# Approximate values from a learned model for real and hypothetical materials

When Co<sub>3</sub>NbO<sub>7</sub> (#18) is calculated with ML-DFT-r2SCAN, the mean electron effective mass is 2.08 electron masses.
We ran ML-DFT-r2SCAN on Na3InCr2Se6 (C2/m) and found that its mean electron effective mass is 1.61 electron masses.
When Zn<sub>4</sub>OS<sub>3</sub> (#160) is calculated with ML-DFT-r2SCAN, the mean electron effective mass is 0.209 electron masses.
We ran ML-DFT-r2SCAN on BaAlF<sub>5</sub> (#15) and found that its mean electron effective mass is 0.54 electron masses.